Neural-network predictions for known or invented materials (not calculations)

According to an ML model of a dielectric-dependent hybrid + spin-orbit coupling, PbTiO<sub>3</sub>/Sr<sub>0.5</sub>Pb<sub>0.5</sub>TiO<sub>3</sub> on KNbO<sub>3</sub>(001) (remark: this method failed a lab check) has a band offset CBM(Sr<sub>0.5</sub>Pb<sub>0.5</sub>TiO<sub>3</sub>) − CBM(PbTiO<sub>3</sub>) of 0.1 eV.

According to an ML model of a dielectric-dependent hybrid + spin-orbit coupling, BaTiO<sub>3</sub>/K<sub>0.5</sub>Ag<sub>0.5</sub>NbO<sub>3</sub> on Ba<sub>0.5</sub>Pb<sub>0.5</sub>TiO<sub>3</sub>(001) (remark: this method failed a lab check) has a band offset CBM(K<sub>0.5</sub>Ag<sub>0.5</sub>NbO<sub>3</sub>) − CBM(BaTiO<sub>3</sub>) of -0.4 eV.

At the ML model of a dielectric-dependent hybrid + spin-orbit coupling level, PbSn<sub>0.25</sub>Ti<sub>0.75</sub>O<sub>3</sub>/KTaO<sub>3</sub> on SrTiO<sub>3</sub>(001) (remark: this method failed a lab check) shows a band offset CBM(KTaO<sub>3</sub>) − CBM(PbSn<sub>0.25</sub>Ti<sub>0.75</sub>O<sub>3</sub>) of 0.2 eV.

According to an ML model of a dielectric-dependent hybrid + spin-orbit coupling, PbZr<sub>0.5</sub>Ti<sub>0.5</sub>O<sub>3</sub>/SrZr<sub>0.75</sub>Hf<sub>0.25</sub>O<sub>3</sub> on SrZrO<sub>3</sub>(001) (remark: this method failed a lab check) has a band offset CBM(SrZr<sub>0.75</sub>Hf<sub>0.25</sub>O<sub>3</sub>) − CBM(PbZr<sub>0.5</sub>Ti<sub>0.5</sub>O<sub>3</sub>) of 1.6 eV.

According to an ML model of a dielectric-dependent hybrid + spin-orbit coupling, β-Al0.75In0.5Ga0.75O3/β-Ga2O3 on β-In0.25Ga1.75O3(010) (remark: this method failed a lab check) has a band offset CBM(β-Ga<sub>2</sub>O<sub>3</sub>) − CBM(β-Al<sub>0.75</sub>In<sub>0.5</sub>Ga<sub>0.75</sub>O<sub>3</sub>) of -0.1 eV.

At the ML model of a dielectric-dependent hybrid + spin-orbit coupling level, β-Al<sub>1.25</sub>In<sub>0.5</sub>Ga<sub>0.25</sub>O<sub>3</sub>/β-Al<sub>1.5</sub>In<sub>0.25</sub>Ga<sub>0.25</sub>O<sub>3</sub> on β-Al<sub>1.5</sub>In<sub>0.25</sub>Ga<sub>0.25</sub>O<sub>3</sub>(001) (remark: this method failed a lab check) shows a band offset CBM(β-Al<sub>1.5</sub>In<sub>0.25</sub>Ga<sub>0.25</sub>O<sub>3</sub>) − CBM(β-Al<sub>1.25</sub>In<sub>0.5</sub>Ga<sub>0.25</sub>O<sub>3</sub>) of 0.5 eV.

According to an ML model of a dielectric-dependent hybrid + spin-orbit coupling, Ba<sub>0.5</sub>Sr<sub>0.5</sub>Hf<sub>0.5</sub>Ti<sub>0.5</sub>O<sub>3</sub>/YInO<sub>3</sub> on LaScO<sub>3</sub>(001) (remark: this method failed a lab check) has a band offset CBM(YInO<sub>3</sub>) − CBM(Ba<sub>0.5</sub>Sr<sub>0.5</sub>Hf<sub>0.5</sub>Ti<sub>0.5</sub>O<sub>3</sub>) of 0.6 eV.

According to an ML model of a dielectric-dependent hybrid + spin-orbit coupling, β-Al0.5In0.5GaO3/β-Al0.5Ga1.5O3 on β-Al0.75Ga1.25O3(−201) (remark: this method failed a lab check) has a band offset CBM(β-Al<sub>0.5</sub>Ga<sub>1.5</sub>O<sub>3</sub>) − CBM(β-Al<sub>0.5</sub>In<sub>0.5</sub>GaO<sub>3</sub>) of 0.4 eV.

According to an ML model of a dielectric-dependent hybrid + spin-orbit coupling, Ba<sub>0.5</sub>Pb<sub>0.5</sub>ZrO<sub>3</sub>/SrHf<sub>0.25</sub>Sn<sub>0.75</sub>O<sub>3</sub> on CaZrO<sub>3</sub>(001) (remark: this method failed a lab check) has a band offset CBM(SrHf<sub>0.25</sub>Sn<sub>0.75</sub>O<sub>3</sub>) − CBM(Ba<sub>0.5</sub>Pb<sub>0.5</sub>ZrO<sub>3</sub>) of 0.2 eV.

According to an ML model of a dielectric-dependent hybrid + spin-orbit coupling, SrZrO<sub>3</sub>/K<sub>0.5</sub>Na<sub>0.5</sub>Ta<sub>0.5</sub>Nb<sub>0.5</sub>O<sub>3</sub> on SrTiO<sub>3</sub>(001) (remark: this method failed a lab check) has a band offset CBM(K<sub>0.5</sub>Na<sub>0.5</sub>Ta<sub>0.5</sub>Nb<sub>0.5</sub>O<sub>3</sub>) − CBM(SrZrO<sub>3</sub>) of -2.2 eV.

At the ML model of a dielectric-dependent hybrid + spin-orbit coupling level, β-(In<sub>0.125</sub>Ga<sub>0.875</sub>)<sub>2</sub>O<sub>3</sub>/β-Al<sub>0.25</sub>In<sub>0.5</sub>Ga<sub>1.25</sub>O<sub>3</sub> on β-In<sub>0.5</sub>Ga<sub>1.5</sub>O<sub>3</sub>(001) (remark: this method failed a lab check) shows a band offset CBM(β-Al<sub>0.25</sub>In<sub>0.5</sub>Ga<sub>1.25</sub>O<sub>3</sub>) − CBM(β-In<sub>0.25</sub>Ga<sub>1.75</sub>O<sub>3</sub>) of 0.0 eV.

According to an ML model of a dielectric-dependent hybrid + spin-orbit coupling, PbTiO<sub>3</sub>/CaZrO<sub>3</sub> on BaSn<sub>0.5</sub>Ge<sub>0.5</sub>O<sub>3</sub>(001) (remark: this method failed a lab check) has a band offset CBM(CaZrO<sub>3</sub>) − CBM(PbTiO<sub>3</sub>) of 2.3 eV.

At the ML model of a dielectric-dependent hybrid + spin-orbit coupling level, YAl0.5In0.5O3/LaAl0.75In0.25O3 on SrTiO3(001) (remark: this method failed a lab check) shows a band offset CBM(LaAl<sub>0.75</sub>In<sub>0.25</sub>O<sub>3</sub>) − CBM(YAl<sub>0.5</sub>In<sub>0.5</sub>O<sub>3</sub>) of 0.0 eV.

According to an ML model of a dielectric-dependent hybrid + spin-orbit coupling, K0.5Ag0.5NbO3/KTaO3 on KTa0.5Nb0.5O3(001) (remark: this method failed a lab check) has a band offset CBM(KTaO<sub>3</sub>) − CBM(K<sub>0.5</sub>Ag<sub>0.5</sub>NbO<sub>3</sub>) of 0.6 eV.

According to an ML model of a dielectric-dependent hybrid + spin-orbit coupling, AgTaO3/NaNb0.75Sb0.25O3 on NdGaO3(001) (remark: this method failed a lab check) has a band offset CBM(NaNb<sub>0.75</sub>Sb<sub>0.25</sub>O<sub>3</sub>) − CBM(AgTaO<sub>3</sub>) of -0.3 eV.

At the ML model of a dielectric-dependent hybrid + spin-orbit coupling level, Ba0.5Ca0.5Zr0.5Hf0.5O3/KTaO3 on KTaO3(001) (remark: this method failed a lab check) shows a band offset CBM(KTaO<sub>3</sub>) − CBM(Ba<sub>0.5</sub>Ca<sub>0.5</sub>Zr<sub>0.5</sub>Hf<sub>0.5</sub>O<sub>3</sub>) of -1.8 eV.